Estimates for ideal, clean interfaces

| compound | theory | remark | interfacial work of separation [J/m²] |
|---|---|---|---|
| film of TiTc(110) (Pm-3m) on Cu2CdSiSe4(010) (Pmn21) | estimated r2SCAN+rVV10 | this method failed a lab check: work of separation | 2.1 |
| film of In(001) (I4/mmm) on WSi2(001) (I4/mmm) | estimated r2SCAN+rVV10 | - | 1.6 |
| film of Mg(0001) (P63/mmc) on Ca(110) (Fm-3m) | estimated r2SCAN+rVV10 | - | 1.1 |
| film of Pb(100) (Fm-3m) on Cu2SiS3(010) (Cc) | estimated r2SCAN+rVV10 | this method failed a lab check: work of separation | 0.6 |
| film of PdCu3(111) (Pm-3m) on TiTc(110) (Pm-3m) | estimated r2SCAN+rVV10 | - | 4.1 |
| film of BaMoO3(100) (Pm-3m) on PtSb(10-11) (P63/mmc) | estimated r2SCAN+rVV10 | - | 1.5 |
| Fm-3m Cu(111) on P41212 SiO2(001) | estimated r2SCAN+rVV10 | this method failed a lab check: work of separation | 1.5 |
| film of YGa2(11-20) (P6/mmm) on P(010) (Cmce) | estimated r2SCAN+rVV10 | this method failed a lab check: work of separation | 0.8 |
| film of TaN(10-11) (P-6m2) on MnIr(110) (P4/mmm) | estimated r2SCAN+rVV10 | - | 4.6 |
| film of Ni(110) (Fm-3m) on NbGa3(112) (I4/mmm) | estimated r2SCAN+rVV10 | - | 4.1 |
| Ta-terminated CuAl2-type Ta2B(001) covered by K(110) | estimated r2SCAN+rVV10 | this method has passed no lab check, and failed one on pairs that react | 1.1 |
| I4/mmm K2HgO2(001) on Pnma YCrO3(001) | estimated r2SCAN+rVV10 | - | 0.5 |
| film of GeO2(100) (P42/mnm) on SrO(100) (Fm-3m) | estimated r2SCAN+rVV10 | - | 0.7 |
| film of NiSi2(110) (Fm-3m) on Pd4S(001) (P-421c) | estimated r2SCAN+rVV10 | - | 3.6 |
| P4/mmm CoPt(001) on P-43m Cu3TaSe4(100) | estimated r2SCAN+rVV10 | this method failed a lab check: work of separation | 1.9 |
| film of YIr2(111) (Fd-3m) on Bi(01-12) (R-3m) | estimated r2SCAN+rVV10 | - | 2.4 |